These calculated values have been blurred a little, so none is exact

approximate HSE06 run on 4H-SiC [P63mc], C in place of one Si atom beside B replacing a Si atom finished: binding energy, neutral complex from neutral partners = 0.24 eV
approximate HSE06 run on wurtzite AlN, C on N's site next to Ti on Al's site (remark: C_N–Ti_Al(+4) may not be converged) finished: defect-pair binding energy for C_N(+3) + Ti_Al(+1) → C_N–Ti_Al(+4) = -0.77 eV